Approximate values: calculated results with some random noise added.

This section concerns SiC(111)B [F4̄3m] on a hexagonal MoS₂(0001) substrate, whose valence band offset of the film with respect to the substrate in approximate r2SCAN+rVV10 with HSE06 band edges is about -0.2 eV.
Q: What is the approximate r2SCAN+rVV10 with HSE06 band edges valence band offset of the film with respect to the substrate for cubic BN(110) on a trigonal GeO₂(101̄1) substrate? A: about 0.91 eV.
The approximate r2SCAN+rVV10 with HSE06 band edges functional places the valence band offset of the film with respect to the substrate for rhombohedral LaAlO₃(011̄2) on a GdTaO₄(001) substrate (remark: 4f levels left out) at about 1.92 eV.
Q: What is the approximate r2SCAN+rVV10 with HSE06 band edges valence band offset of the film with respect to the substrate for LiTa₃O₈(010) on a hexagonal GaN(101̄0) substrate? A: about -2.2 eV.
The approximate r2SCAN+rVV10 with HSE06 band edges valence band offset of the film with respect to the substrate for BaMg₂As₂(101̄1) on a hexagonal MoS₂(0001) substrate is 0.6 eV.
Question: For Ba₂CaWO₆(112) on a SrBi₂O₄(100) substrate, what is the valence band offset of the film with respect to the substrate in approximate r2SCAN+rVV10 with HSE06 band edges? Answer: about -0.44 eV.
For reference, the approximate r2SCAN+rVV10 with HSE06 band edges valence band offset of the film with respect to the substrate for La₂Si₂O₇(001) on a trigonal La₂O₃(0001) substrate is about -0.38 eV.
We consider hexagonal CuAlO₂(101̄0) on an AgInS₂(110) substrate, for which the approximate r2SCAN+rVV10 with HSE06 band edges valence band offset of the film with respect to the substrate is -0.30 eV.
With approximate r2SCAN+rVV10 with HSE06 band edges, the valence band offset of the film with respect to the substrate for Bi₂O₂S(021) on a RbYS₂(0001) substrate is about -0.49 eV.
